Predictions of a model fitted to DFT for real and hypothetical materials (not calculations).

Calculations on interstitial H in IrN2 in P21/c with ML-r2SCAN, against HSE06's band edges yield a min(E$_{T}$ − E$_{V}$, E$_{C}$ − E$_{T}$) for the deepest defect level of 0.263 eV.
Calculations on interstitial Tl in TlVO3 in C2/c with ML-r2SCAN, against HSE06's band edges yield a min(E$_{T}$ − E$_{V}$, E$_{C}$ − E$_{T}$) for the deepest defect level of 1.33 eV.
Calculations on S in an interstitial position in ordered Al$_{0.875}$Ga$_{0.125}$N in Cm with ML-r2SCAN, against HSE06's band edges yield a min(E$_{T}$ − E$_{V}$, E$_{C}$ − E$_{T}$) for the deepest defect level of 1.86 eV.
With ML-r2SCAN, against HSE06's band edges, we obtain for a Rh-for-Tl substitution in Tl$_{3}$P$_{4}$ in I$\bar{4}$3m a min(E$_{T}$ − E$_{V}$, E$_{C}$ − E$_{T}$) for the deepest defect level of 0.293 eV.
With ML-r2SCAN+rVV10, against HSE06's band edges, we obtain for a Bi-for-Te substitution in ordered MnTe$_{0.75}$Se$_{0.25}$ in Pmm2 a min(E$_{T}$ − E$_{V}$, E$_{C}$ − E$_{T}$) for the deepest defect level of 0.54 eV.
With ML-r2SCAN, against HSE06's band edges, we obtain for Sn on Sb's site in Lu3Sb5O12 in F23 a min(E$_{T}$ − E$_{V}$, E$_{C}$ − E$_{T}$) for the deepest defect level of 1.63 eV.
With ML-r2SCAN, against HSE06's band edges, we obtain for H in an interstitial position in double perovskite WMgCa$_{2}$O$_{6}$ a min(E$_{T}$ − E$_{V}$, E$_{C}$ − E$_{T}$) for the deepest defect level of 0.84 eV.
With ML-r2SCAN, against HSE06's band edges, we obtain for interstitial Fe in Cd4Se3S in Pmn21 a min(E$_{T}$ − E$_{V}$, E$_{C}$ − E$_{T}$) for the deepest defect level of 0.466 eV.